{"formula": "Si0.71875Ge0.28125/Si on Si0.375Ge0.625(001)", "xc": "ML-HSE06 + spin-orbit coupling", "remark": "this method failed a lab check", "electron barrier from the first layer into the second [eV]": -0.23}
{"formula": "Ag3TaS4", "sg": "#215", "case": "temperature: 300", "xc": "ML-r2SCAN+rVV10", "mean lattice thermal conductivity with one isotope of each element at 300 K by the Boltzmann equation in r2SCAN [W/(m K)]": 1.87}